Calculated results with some random noise added

approximate DFT-HSE06 gives the (Si(In) + Si(In)) complex in cubic indium oxide a binding energy of the complex (positive means attraction) for (Si(In)-Si(In))^••• from Si(In)^• + Si(In)^• + h⁺ of 0.79 eV.
approximate DFT-HSE06 predicts that the (V(O) + Si(Y)) complex in bixbyite yttrium oxide has a (+2/+1) thermodynamic transition level below the conduction band edge of 1.59 eV.
approximate DFT-HSE06 predicts that a vacancy of Ge next to a vacancy of Si in zinc-blende SiGe in F-43m (an ordered alloy) (remark: v_Ge–v_Si(0) can rearrange into a lower defect; v_Ge–v_Si can rearrange into a lower defect) has a (+1/0) thermodynamic transition level above the valence band edge of 0.16 eV.
approximate DFT-HSE06 gives boron interstitial migration in orthorhombic disilicon dinitride oxide in Cmc21, no. 36 (orthorhombic, charge state -1) a migration barrier within the (0 0 1) plane of 3.41 eV.
approximate DFT-HSE06 predicts that the (V(Sr) + F(O)) complex in tetragonal strontium titanate (remark: sensitive to the host's soft mode; the perfect host can distort, which the reference lacks; the host may rearrange around F_O–v_Sr(+2); a lower state of F_O–v_Sr(+2) may be missing) has a (+2/-1) thermodynamic transition level below the conduction band edge of 2.89 eV.
approximate DFT-HSE06 gives the (V(Si) + B(Si)) complex in diamond cubic silicon a binding energy of the complex (positive means attraction) for (B(Si)-V(Si))′ from B(Si)′ + V(Si)^× of -0.03 eV.
approximate DFT-HSE06 predicts that the (N(O) + Ga(Zn)) complex in wurtzite zinc oxide has a binding energy of the complex (positive means attraction) for neutral defects of 1.89 eV.
approximate DFT-HSE06 gives the (Cl(O) + Al(Zr)) complex in baddeleyite (zirconia) a binding energy of the complex (positive means attraction) for E_F at midgap of 1.88 eV.
approximate DFT-r2SCAN gives indium interstitial migration in orthorhombic hafnium oxide in Pca21, no. 29 (polar orthorhombic, charge state +1) a [0 0 1] migration barrier of 1.59 eV.
approximate DFT-HSE06 predicts that N on O's site next to Ti on Hf's site in HfZrO4 in Pc (an ordered alloy) has a binding energy of the complex (positive means attraction) for (N(O)-Ti(Hf))^• from N(O)^• + Ti(Hf)^× of 1 eV.
approximate DFT-HSE06 predicts that the (V(W) + C(S)) complex in tungstenite (tungsten disulfide) in P63/mmc, no. 194 has a binding energy of the complex (positive means attraction) for E_F at the VBM of 1.69 eV.
approximate DFT-r2SCAN gives argon interstitial migration in cubic gallium phosphide in F-43m, no. 216 (zinc-blende, charge state 0) an energy barrier for three-dimensional migration of 0.68 eV.
approximate DFT-HSE06 predicts that the (F(O) + C(O)) complex in β-gallium oxide (remark: the host may rearrange around C_O–F_O(+3); the host may rearrange around C_O(+2)) has a binding energy of the complex (positive means attraction) for (C(O)-F(O))^••• from C(O)^•• + F(O)^• of -0.2 eV.
approximate DFT-HSE06 gives the (C(N) + C(N)) complex in h-boron nitride a (+1/0) thermodynamic transition level above the valence band edge of 0.26 eV.
approximate DFT-HSE06 predicts that the (Be(i) + Fe(Ga)) complex in wurtzite gallium nitride in P63mc, no. 186 has a binding energy of the complex (positive means attraction) for E_F at midgap of 0.46 eV.
approximate DFT-r2SCAN gives oxygen interstitial migration in orthorhombic yttrium fluoride in Pnma, no. 62 (orthorhombic, charge state -2) a migration barrier within the (1 0 0) plane of 1.39 eV.
approximate DFT-HSE06 gives Mg on Sc's site next to Si on Sc's site in cubic Sc2O3 in Ia-3 a binding energy of the complex (positive means attraction) for neutral defects of 4.8 eV.
approximate DFT-HSE06 predicts that the (P(Si) + N(C)) complex in zinc-blende silicon carbide has a (+2/0) thermodynamic transition level above the valence band edge of 1.51 eV.
approximate DFT-HSE06 gives the (S(O) + N(O)) complex in quartz (silica) in P3221, no. 154 (remark: the host may rearrange around N_O–S_O(+3); N_O–S_O(+3) may not be converged; S_O(+2) may not be converged; the host may rearrange around S_O(+2)) a binding energy of the complex (positive means attraction) for E_F at the VBM of 1.98 eV.
approximate DFT-HSE06 predicts that the (Na(Cu) + Cl(O)) complex in cubic cuprous oxide in Pn-3m, no. 224 has a binding energy of the complex (positive means attraction) for neutral defects of 0.22 eV.
approximate DFT-HSE06 predicts that the (Cu(i) + La(Al)) complex in α-alumina in R-3c, no. 167 (remark: La_Al–Cu_i(+4) may not be converged) has a (+4/+3) thermodynamic transition level below the conduction band edge of 7.87 eV.
approximate DFT-HSE06 predicts that the (V(W) + Cl(Se)) complex in 2H-tungsten diselenide in P63/mmc, no. 194 (remark: Cl_Se–v_W(-3) may not be converged; at or just beyond a band edge in HSE06) has a (-2/-3) thermodynamic transition level above the valence band edge of 1.29 eV.
approximate DFT-HSE06 predicts that the (Sb(Ge) + S(Ge)) complex in alpha-germanium (remark: at or just beyond a band edge in HSE06) has a (+1/-1) thermodynamic transition level above the valence band edge of 0.66 eV.
approximate DFT-HSE06 gives Si on Al's site next to Zr on Al's site in wurtzite AlN in P63mc (remark: the host may rearrange around Si_Al–Zr_Al(-1)) a binding energy of the complex (positive means attraction) for (Si(Al)-Zr(Al))′ from Si(Al)^• + Zr(Al)′ + e⁻ of 1.68 eV.
approximate DFT-r2SCAN predicts that potassium interstitial migration in trigonal lanthanum oxide in P-3m1, no. 164 (hexagonal, charge state +1) has a migration barrier within the (0 0 1) plane of 0.82 eV.
approximate DFT-HSE06 gives the (V(Ge) + Sb(Ge)) complex in rutile germanium dioxide in P42/mnm, no. 136 (remark: the host may rearrange around Sb_Ge–v_Ge(0); the host may rearrange around v_Ge(-1); v_Ge can rearrange into a lower defect) a binding energy of the complex (positive means attraction) for (Sb(Ge)-V(Ge))^× from Sb(Ge)^• + V(Ge)′ of 1.16 eV.
approximate DFT-HSE06 predicts that the (V(Ga) + Al(Zn)) complex in monoclinic IGZO in P2/m, no. 10 (modeled as an ordered alloy) (remark: the host may rearrange around Al_Zn–v_Ga(+1); Al_Zn–v_Ga(-2) can rearrange into a lower defect; Al_Zn–v_Ga can rearrange into a lower defect) has a (+1/-2) thermodynamic transition level above the valence band edge of 1.58 eV.
approximate DFT-HSE06 predicts that the point defect N(O) in hafnon (hafnium silicate) (remark: N_O(+5) may not be converged; the host may rearrange around N_O(+5)) has a (+5/+2) thermodynamic transition level above the valence band edge of 0.62 eV.
approximate DFT-r2SCAN gives vacancy-assisted diffusion of substitutional platinum on molybdenum sites in cubic molybdenum in Im-3m, no. 229 (bcc) an energy barrier for three-dimensional migration of 1.37 eV.
approximate DFT-HSE06 predicts that the (H(i) + Al(Si)) complex in zircon (ZrSiO4) has a binding energy of the complex (positive means attraction) for (Al(Si)-H(i))′′ from Al(Si)′ + H(i)′ of -0.32 eV.
approximate DFT-HSE06 predicts that aluminum interstitial migration in cubic magnesium oxide in Fm-3m, no. 225 (rock-salt, charge state +3) has an energy barrier for three-dimensional migration of 1.67 eV.
approximate DFT-HSE06 predicts that the (V(O) + Li(Be)) complex in wurtzite beryllium oxide (remark: Li_Be–v_O(-3) is lower with its parts further apart) has a (-1/-3) thermodynamic transition level below the conduction band edge of 0.39 eV.